tetragonal Re2AgLiO8 in I-4, temperature: 300; ML-r2SCAN; isotropic average of the lattice thermal conductivity tensor at 300 K without isotopic disorder (phonon Boltzmann equation, r2SCAN meta-GGA) 0.83 W/m-K
monoclinic MnTlSb3Te6 in P2_1, at a temperature of 300 K; ML-r2SCAN; isotopically pure lattice thermal conductivity 0.41 W/m-K
monoclinic HgCu2SiTe2S2 in C2, at a temperature of 300 K; ML-r2SCAN; isotopically pure lattice thermal conductivity 1.34 W/m-K
monoclinic U3Ca4Li3Ba2Te5S10 in Cm, at a temperature of 300 K; ML-r2SCAN; isotopically pure lattice thermal conductivity 1.41 W/m-K
cubic MoMnBa2O6 in Fm-3m, at a temperature of 300 K; ML-r2SCAN; isotopically pure lattice thermal conductivity 3.8 W/m-K
tetragonal ZnGdAsTe in P4/nmm, at a temperature of 300 K; ML-r2SCAN; isotopically pure lattice thermal conductivity 2.69 W/m-K
cubic GaSeCl in P2_13, temperature: 300; ML-r2SCAN; isotropic average of the lattice thermal conductivity tensor at 300 K without isotopic disorder (phonon Boltzmann equation, r2SCAN meta-GGA) 0.47 W/m-K
tetragonal Ta2O5 in I4/m, at a temperature of 300 K; ML-r2SCAN; isotopically pure lattice thermal conductivity 7.9 W/m-K
monoclinic SnThCs2Te4 in P2/m, at a temperature of 300 K; ML-r2SCAN+rVV10; isotopically pure lattice thermal conductivity 0.70 W/m-K
rhombohedral Ta3TbTeP7O28 in R3, at a temperature of 300 K; ML-r2SCAN; isotopically pure lattice thermal conductivity 1.12 W/m-K
orthorhombic NaMg2Se2O7H in Pnma, at a temperature of 300 K; ML-r2SCAN; isotopically pure lattice thermal conductivity 2.37 W/m-K
BaY2F8 in C2/m; ML-r2SCAN; isotropic average of the lattice thermal conductivity tensor at 300 K without isotopic disorder (phonon Boltzmann equation, r2SCAN meta-GGA) 2.78 W/m-K
tetragonal Bi2YO4Cl in P4/mmm, at a temperature of 300 K; ML-r2SCAN; isotopically pure lattice thermal conductivity 6.9 W/m-K
cubic Sc2SnTe4 in Fd-3m; ML-r2SCAN+rVV10; isotropic average of the lattice thermal conductivity tensor at 300 K without isotopic disorder (phonon Boltzmann equation, r2SCAN meta-GGA) 1.53 W/m-K
LaZnW7O24 in Cc, at 300 K; ML-r2SCAN; isotopically pure lattice thermal conductivity 1.71 W/m-K
Fe21Ni2Ru3O39 in P1, at 300 K; ML-r2SCAN+U; isotopically pure lattice thermal conductivity 7.7 W/m-K
monoclinic Rh3HoO6 in P2/m, at a temperature of 300 K; ML-r2SCAN; isotopically pure lattice thermal conductivity 14.1 W/m-K
monoclinic KCrUO9N in P2_1/c; ML-r2SCAN; isotropic average of the lattice thermal conductivity tensor at 300 K without isotopic disorder (phonon Boltzmann equation, r2SCAN meta-GGA) 0.74 W/m-K
monoclinic ZnCu2SiSe4 in C2/m, at a temperature of 300 K; ML-r2SCAN; isotopically pure lattice thermal conductivity 3.9 W/m-K
triclinic C8H6Br2O in P-1, at a temperature of 300 K; ML-r2SCAN+rVV10; isotopically pure lattice thermal conductivity 1.55 W/m-K
monoclinic W2BaTeO9 in Cm, at a temperature of 300 K; ML-r2SCAN; isotopically pure lattice thermal conductivity 1.32 W/m-K
monoclinic Bi2Ge2Se5 in C2, at a temperature of 300 K; ML-r2SCAN+rVV10; isotopically pure lattice thermal conductivity 1.15 W/m-K
tetragonal CdP2 in P4_32_12; ML-r2SCAN+rVV10; isotropic average of the lattice thermal conductivity tensor at 300 K without isotopic disorder (phonon Boltzmann equation, r2SCAN meta-GGA) 8.7 W/m-K
rhombohedral SnBe8Mg7As2Se14 in R3m, temperature: 300; ML-r2SCAN+rVV10; isotropic average of the lattice thermal conductivity tensor at 300 K without isotopic disorder (phonon Boltzmann equation, r2SCAN meta-GGA) 15.9 W/m-K
Sr2ScTaO6 in P21/c; ML-r2SCAN; isotropic average of the lattice thermal conductivity tensor at 300 K without isotopic disorder (phonon Boltzmann equation, r2SCAN meta-GGA) 3.4 W/m-K
tetragonal SnSr2SiAs4 in I-4; ML-r2SCAN+rVV10; isotropic average of the lattice thermal conductivity tensor at 300 K without isotopic disorder (phonon Boltzmann equation, r2SCAN meta-GGA) 0.67 W/m-K
triclinic Hg2Co4Mn5LuO16 in P-1, at a temperature of 300 K; ML-r2SCAN+U; isotopically pure lattice thermal conductivity 4.2 W/m-K
HgBeSn2As4 in I-4, at 300 K; ML-r2SCAN+rVV10; isotopically pure lattice thermal conductivity 5.0 W/m-K
monoclinic ZnMgCu2Na2Te4 in P2_1/m, at a temperature of 300 K; ML-r2SCAN; isotopically pure lattice thermal conductivity 0.64 W/m-K
BaMo2O7 in P21/c, temperature: 300; ML-r2SCAN; isotropic average of the lattice thermal conductivity tensor at 300 K without isotopic disorder (phonon Boltzmann equation, r2SCAN meta-GGA) 0.72 W/m-K
monoclinic Cu3BaTl4O6 in C2/m, at a temperature of 300 K; ML-r2SCAN+U; isotopically pure lattice thermal conductivity 1.02 W/m-K
K4V2O7 in P212121, at 300 K; ML-r2SCAN; isotopically pure lattice thermal conductivity 0.61 W/m-K